Machine-learning estimates, not calculations

ML-estimated HSE06 predicts that migration of the Ta interstitial in GaAs (charge state +5) has a migration barrier of 2.44 eV. estimated r²SCAN gives La migration by the vacancy mechanism in Sc2O3 (Ia-3) (bixbyite, on Sc's site, paired with a vacancy of Sc, charge -3) a migration barrier of 2.79 eV. ML-predicted HSE06 predicts that the (Ta_Zr–Si_O) defect complex in baddeleyite (ZrO2) has a binding energy (positive if they attract) (Si_O(+6) + Ta_Zr(+1) → Si_O–Ta_Zr(+7)) of -0.79 eV. ML-predicted HSE06 gives the (Ni_i–V_Si) defect complex in zinc blende SiGe (long-range-ordered alloy) a binding energy (positive if they attract) (v_Si(-1) + Ni_i(0) → v_Si–Ni_i(-1)) of 1.16 eV. surrogate HSE06 gives the (Li_i–N_O) defect complex in polar orthorhombic HfO2 (Pca21) a binding energy (positive if they attract) (Fermi level at mid-gap) of 0.36 eV. surrogate r²SCAN gives migration of the Co interstitial in zinc blende BN (F-43m) (charge state +2) a migration barrier of 1.47 eV. estimated HSE06 predicts that the (Cl_i–Si_Ga) defect complex in GaN has a binding energy (positive if they attract) (Fermi level at mid-gap) of -0.36 eV. ML-predicted r²SCAN predicts that the Fe–vacancy pair moving on the Ni sublattice in fluorite-type NiSi2 (Fm-3m) has a migration barrier of 3.82 eV. surrogate r²SCAN predicts that the La–vacancy pair moving on the Be sublattice in wurtzite BeO (P63mc) (charge state -1) has a migration barrier of 2.64 eV. ML-HSE06 gives the (Te_C–Ag_C) defect complex in 4H-SiC (P63mc) (remark: shallow levels aren't counted) a transition level above valence band (+3/+2) of 0.2 eV. ML-HSE06 predicts that the (Y_In–Na_In) defect complex in CuAu-type GaInAs2 (long-range-ordered alloy) has a binding energy (positive if they attract) (Na_In(-1) + Y_In(0) → Na_In–Y_In(-1)) of 0.04 eV. ML-HSE06 gives the (Sb_Zr–C_Hf) defect complex in ZrHfO4 (Pc) (long-range-ordered alloy) a binding energy (positive if they attract) (C_Hf(0) + Sb_Zr(+1) → C_Hf–Sb_Zr(+1)) of 0.67 eV. ML-predicted HSE06 gives a vacancy of Sn next to interstitial Cr in rutile SnO2 (P42/mnm) a binding energy (positive if they attract) (between neutral defects) of 6.72 eV. surrogate HSE06 gives the (O_i–Na_i) defect complex in Ge a binding energy (positive if they attract) (Na_i(+1) + O_i(0) → Na_i–O_i(+1)) of 0.37 eV. ML-estimated HSE06 gives Au on Si's site next to interstitial Cl in diamond cubic Si (Fd-3m) (remark: shallow levels aren't counted) a transition level above valence band (0/-1) of 0.88 eV. ML-predicted r²SCAN gives migration of the I interstitial in tetragonal TiSrO3 (I4/mcm) (charge state +3) a migration barrier of 1.53 eV. ML-estimated HSE06 gives Be on Y's site next to interstitial Co in cubic Y2O3 (Ia-3) a binding energy (positive if they attract) (Fermi level at the conduction band's bottom) of 0.88 eV. ML-predicted HSE06 predicts that the (Y_Al–Re_Al) defect complex in alpha-Al2O3 (R-3c) has a binding energy (positive if they attract) (Re_Al(0) + Y_Al(0) → Re_Al–Y_Al(0)) of 0.28 eV. ML-HSE06 predicts that the (V_O–Mn_Mg) defect complex in MgO (remark: shallow levels aren't counted) has a transition level below conduction band (+3/+2) of 5.29 eV. ML-predicted HSE06 gives the (Sn_i–Mn_i) defect complex in alpha-SnO (remark: shallow levels aren't counted) a transition level above valence band (+3/+1) of 0.24 eV. ML-r²SCAN predicts that migration of the C interstitial in rutile GeO2 (P42/mnm) (charge state +2) has a migration barrier of 1.53 eV. ML-HSE06 predicts that migration of the Sb interstitial in cuprite Cu2O (Pn-3m) (charge state +5) has a migration barrier of 1.53 eV. surrogate HSE06 predicts that As on In's site next to As on O's site in bixbyite In2O3 (Ia-3) (remark: shallow levels aren't counted) has a transition level above valence band (+1/-1) of 2.59 eV. ML-estimated HSE06 predicts that the (Ta_B–Ca_B) defect complex in c-BAs has a binding energy (positive if they attract) (Ca_B(-1) + Ta_B(+2) → Ca_B–Ta_B(+1)) of 1.08 eV. ML-predicted HSE06 gives the (F_O–C_Zn) defect complex in ZnO a binding energy (positive if they attract) (C_Zn(0) + F_O(+1) → C_Zn–F_O(+1)) of 0.95 eV. ML-estimated HSE06 gives the (Sn_In–Be_In) defect complex in ZnGaInO4 (P2/m) (long-range-ordered alloy) (remark: shallow levels aren't counted) a transition level above valence band (+1/0) of 0.45 eV. ML-estimated HSE06 gives the (F_i–N_C) defect complex in diamond (C) (remark: shallow levels aren't counted) a transition level below conduction band (0/-1) of 0.68 eV. estimated HSE06 predicts that Se on O's site next to interstitial Na in α-quartz SiO2 (P3221) has a binding energy (positive if they attract) (Se_O(0) + Na_i(+1) → Se_O–Na_i(+1)) of 0.03 eV. ML-HSE06 predicts that the (F_P–Be_Ga) defect complex in GaP has a binding energy (positive if they attract) (Fermi level at the valence band's top) of 1.33 eV. ML-estimated HSE06 predicts that the (Sb_Si–C_Si) defect complex in beta-Si3N4 has a binding energy (positive if they attract) (between neutral defects) of 1.4 eV. estimated r²SCAN predicts that migration of the Mo interstitial in β-Ga2O3 (C2/m) (charge state +3) has a migration barrier of 1.38 eV. ML-estimated HSE06 predicts that the (Si_Te–Re_Zn) defect complex in ZnTe has a binding energy (positive if they attract) (between neutral defects) of 0.92 eV.